Machine-learning estimates, not calculations

ML-r²SCAN+rVV10 run on Fm-3m LiBr(100) on R-3m NaN3(01-12) finished: work per unit area to separate the interface into two free surfaces = 0.28 J/m2
ML-r²SCAN+rVV10 run on film of LiTl (110) (Pm-3m) on YGe3 (021) (Cmcm) finished: work per unit area to separate the interface into two free surfaces = 1.27 J/m2